Machine-learning estimates

Compound & Space group & System & Functional & Total energy change on exchanging the positions of two nearby atoms [eV] \\
\hline
K4Ho3AcTe8 & R-3m & Ac and Ho on each other's sites, charge: 0 & ML-r²SCAN+rVV10 & -0.05 \\
OS₃Si₂ & P6₃mc, no. 186 & Si/S site exchange, charge: 0 & ML-DFT-r2SCAN & 7.03 \\
Bi₄Ni₂Sr & P3̄1m, no. 162 & Bi/Sr site exchange, charge: 0 & ML-r²SCAN+rVV10 & 1.81 \\
AgKO₄S & P4/mmm, no. 123 & Ag/K site exchange, charge: 0 & ML-DFT-r2SCAN & 1.20 \\
MgZnSnAu2 & Fmmm & Sn and Au on each other's sites, charge: 0 & ML-DFT-r2SCAN & 0.60 \\
MnSn & P2₁3, no. 198 & Sn/Mn site exchange, charge: 0 & ML-DFT-r2SCAN & 1.12 \\
CCu₂N₆ & P2₁/c, no. 14 & Cu/N site exchange, charge: 0 & ML-DFT-r2SCAN & 2.67 \\
B₂PRu₅Ta₂ & P4/mbm, no. 127 & B/Ru site exchange, charge: 0 & ML-DFT-r2SCAN & 4.19 \\
ordered Ba₀.₅Sr₀.₅MnCoNi & Fm3̄m, no. 225 & Mn/Sr site exchange, charge: 0 & ML-DFT-r2SCAN & 1.77 \\
NO₃Pb₂V & P1̄, no. 2 & N/O site exchange, charge: 0 & ML-DFT-r2SCAN & 1.99 \\
V15Mn & Cmmm & V and Mn on each other's sites, charge: 0 & ML-DFT-r2SCAN & -0.08 \\
Cu₂ZnGeS₄ (copper zinc germanium sulfide) & I4̄, no. 82 & Cu/Zn site exchange, charge: 0 & ML-DFT-r2SCAN & 0.25 \\
Ga₂LaPt₂ & P2₁/c, no. 14 & Ga/Pt site exchange, charge: 0 & ML-DFT-r2SCAN & 1.38 \\
Ca₄CuMg₃ & P4/mmm, no. 123 & Cu/Mg site exchange, charge: 0 & ML-DFT-r2SCAN & 0.08 \\
Au₃MnPd₁₂ & P4/mmm, no. 123 & Pd/Au site exchange, charge: 0 & ML-DFT-r2SCAN & 0.10 \\
Bi₄O₁₁Sb₂ & P1̄, no. 2 & Bi/Sb site exchange, charge: 0 & ML-DFT-r2SCAN & 2.18 \\
MgGeN₂ (magnesium germanium nitride) & R3̄m, no. 166 & Ge/N site exchange, charge: 0 & ML-DFT-r2SCAN & 9.60 \\
Hf3Ru4In & R-3m & Hf and Ru on each other's sites, charge: 0 & ML-DFT-r2SCAN & 2.28 \\
L12 trinickel silicide & - & Ni/Si site exchange, charge: 0 & ML-DFT-r2SCAN & 1.65 \\
LaP₂Rh₂ & Fddd, no. 70 & P/Rh site exchange, charge: 0 & ML-DFT-r2SCAN & 2.49 \\
Y3Pt4Si4 & Immm & Pt and Si on each other's sites, charge: 0 & ML-DFT-r2SCAN & 1.34 \\
RhZr₃ & Cmcm, no. 63 & Rh/Zr site exchange, charge: 0 & ML-DFT-r2SCAN & 1.78 \\
LiO₆Rh₃ & P2₁, no. 4 & Rh/Li site exchange, charge: 0 & ML-r²SCAN+U & 1.22 \\
Ba₉N₁₂Nb₂ & P1̄, no. 2 & N/Ba site exchange, charge: 0 & ML-DFT-r2SCAN & 4.73 \\
ordered ZnSi₀.₅Ge₀.₅P₂ & I4̄, no. 82 & Ge/Si site exchange, charge: 0 & ML-DFT-r2SCAN & 0.04 \\
MnSb₂Se₄ & C2/m, no. 12 & Mn/Sb site exchange, charge: 0 & ML-r²SCAN+rVV10 & 0.49 \\
Mg2ZnS3 & Fdd2 & Zn and Mg on each other's sites, charge: 0 & ML-DFT-r2SCAN & -0.01 \\
Ca₂O₃Zn & P3̄m1, no. 164 & Ca/Zn site exchange, charge: 0 & ML-DFT-r2SCAN & 0.04 \\
GdHO & P4/nmm & H and Gd on each other's sites, charge: 0 & ML-r²SCAN+U & 7.17 \\
SrRh2Ga2 & I4/mmm & Rh and Sr on each other's sites, charge: 0 & ML-DFT-r2SCAN & 5.07 \\
Zr3Ti3CoMo6 & Cmcm & Co and Mo on each other's sites, charge: 0 & ML-DFT-r2SCAN & 0.18 \\
Ge₃MoN₃ & P3̄m1, no. 164 & Mo/Ge site exchange, charge: 0 & ML-DFT-r2SCAN & 3.03 \\